Predictions of a model fitted to DFT for materials that may not exist (not calculations)

rhombohedral Ba$_2$IrGa$_2$ (R-3m, #166) by ML-r²SCAN+rVV10 -> plasma frequency 3.2 eV
amorphous Si$_{0.89}$Y$_{0.11}$O$_{0.58}$N$_{0.91}$ by ML-r²SCAN+rVV10 (remark: a learned potential made the glass) -> gravimetric density 3.1 g cm⁻³
trigonal Rb$_2$Pt$_3$SnS$_6$ (P-3m1, #164) by ML-r²SCAN -> static dielectric constant κ 10
Sc3Pd on amorphous HfO2 by ML-r²SCAN (remark: a learned potential made the glass; this method failed a lab check) -> WF_eff 3.3 eV
SrSnO$_3$–KTa$_x$Sb$_{1-x}$O$_3$ (x = 0.25) heterointerface, (001) orientation, at the in-plane lattice constant of Ba$_{0.5}$Sr$_{0.5}$TiO$_3$ by an ML model of a dielectric-dependent hybrid + spin-orbit coupling (remark: this method failed a lab check) -> valence band offset ΔE$_v$ (positive if lower in KTa$_{0.25}$Sb$_{0.75}$O$_3$) -0.1 eV
Pd(111) on TiO2-terminated SrTiO$_3$(001) by ML-r²SCAN+rVV10 with HSE06 band edges -> n-SBH 0.8 eV
Sr4Cu2O7 (P21), at 300 K by ML-r²SCAN -> lattice thermal conductivity without isotope scattering 3 W m-1 K-1
amorphous Ge$_{11}$Sb$_{22}$Se$_{67}$ (at.%) by ML-r²SCAN+D3 (remark: a learned potential made the glass) -> predicted bandgap without tail states 1.5 eV
monoclinic Sr$_4$Li$_3$NiSnSb$_3$ (Pm, #6) by ML-r²SCAN -> static dielectric constant κ 19
orthorhombic Cu$_4$Pt$_3$Y$_2$ (Cccm, #66), (110) surface plane by ML-r²SCAN+rVV10 -> surface formation energy 1.8 J/m2
tetragonal Tl$_2$Ca$_2$Ti$_2$Mg$_3$In$_4$S$_{16}$ (I-42d, #122), temperature: 300 by ML-r²SCAN -> Tr(κ$_L$)/3 of the isotopically pure material at 300 K (BTE, r2SCAN functional) 0.5 W m-1 K-1
Pm-3m NbO(100) on P-6m2 InSe(0001) by ML-r²SCAN+rVV10 (remark: this method failed a lab check) -> interfacial work of separation 1.7 J/m2
Zn3CrN4 (Pmn21) by ML-r²SCAN -> ion-clamped dielectric constant 9
amorphous Ta$_{52}$Ge$_{19}$S$_{29}$ (at.%) by ML-r²SCAN+rVV10 (remark: a learned potential made the glass) -> modulus of elasticity in tension 121 GPa
monoclinic Y$_4$Ni$_2$Ru (C2/m, #12) by ML-r²SCAN -> plasma frequency 3.0 eV
tetragonal MgAs$_2$O$_4$ (I4$_1$/a, #88), Mg diffusion via vacancies, ion charge: 2, path: the easiest by ML-HSE06 on a learned potential's paths -> barrier height for migration 1.1 eV